Approximate values from a learned model (not calculations).

CsCdCl2 (R-3m) was studied in ML-r2SCAN+rVV10, where its hole eff. mass (ab plane) equals 1.83 m_0.

GdErGa2O6 (P63cm) was studied in ML-DFT (r2SCAN), where its hole eff. mass (ab plane) equals 4.2 m_0.

Within ML-DFT (r2SCAN), ZnScHO2 (P3221) is found to have a hole eff. mass (ab plane) of 2.71 m_0.

SrGeSe2 (P4/nmm) was studied in ML-r2SCAN+rVV10, where its hole eff. mass (ab plane) equals 0.114 m_0.

Within ML-r2SCAN+rVV10, BaBe2Sb2 (P-3m1) is found to have a hole eff. mass (ab plane) of 0.225 m_0.

BaGa2Si2O8 (P-3) was studied in ML-DFT (r2SCAN), where its hole eff. mass (ab plane) equals 12.2 m_0.

Within ML-DFT (r2SCAN), V2Co2GaSb (I-42d) is found to have a hole eff. mass (ab plane) of 0.88 m_0.

BiK5F8 (I-4m2) was studied in ML-DFT (r2SCAN), where its hole eff. mass (ab plane) equals 10.0 m_0.